Rough figures, taken from calculations and perturbed at random.

What does approximate r²SCAN+rVV10 with HSE06 band edges give for the hole barrier from the lower sheet into the upper of the SnSe2/SnS2 vdW heterojunction (remark: this method failed a lab check: barrier for holes)? -0.75 eV.
Property: partition energy (inside GaAs less inside Ge); system: interfacial O_i in GaAs/Ge(110) (1.46×10¹⁴ cm⁻²); approximate HSE06 value: about 0.5 eV.
When a complex of Hf replacing Zr and an interstitial H atom in monoclinic zirconium(IV) oxide (#14) is treated with approximate r²SCAN, the transition level above valence band (+1/-1) is 2.82 eV.
Approximate HSE06 transition level above valence band (+1/0) for a complex of Mg replacing Si and an interstitial Cu atom in alpha-quartz silicon(IV) oxide (remark: Mg_Si–Cu_i(+1) can rearrange into a lower defect; Mg_Si–Cu_i(0) can rearrange into a lower defect; Mg_Si–Cu_i can rearrange into a lower defect): about 1.04 eV.
Note on Na diffusing interstitially in germanium(IV) oxide (#152, α-quartz, charge state +1) (remark: 1 of the search's elastic bands or relaxations gave no result, which could hide a lower path): migration barrier (along [0 0 1]) with approximate HSE06 is about 0.44 eV.
Method: approximate HSE06; property: metastable transition level below conduction band (-1/-2); structure: B on Be's site in wurtzite BeO (P63mc); value: about 0.8 eV.
We report the approximate r²SCAN (Ansatz, on VASP's structure) shift of the electron barrier for the phosphorus dopant replacing silicon at site 3 of atomic plane 3 (coordinated by 4 Si) at the interface between silicon and amorphous Co0.50Si0.50, sample 2 as about -0.67 eV.
We report the approximate HSE06 + SOC segregation energy from the bulk for the sulfur dopant replacing germanium at site 3 of atomic plane 5 (coordinated by 1 Ge and 3 Si) at the interface between Si0.5Ge0.5 and amorphous Ti0.50(Si,Ge)0.50, sample 4 as -0.64 eV.
Using approximate HSE06, we find that the migration barrier (in all three dimensions) for W diffusing interstitially in yttrium sesquioxide (#206, bixbyite, charge state +2, unpaired electrons: 2) is 2.73 eV.
Here the upper bound on the migration barrier (in all three dimensions) for Ar diffusing interstitially in zinc monoxide (charge state 0) is given by approximate r²SCAN as 1.48 eV.
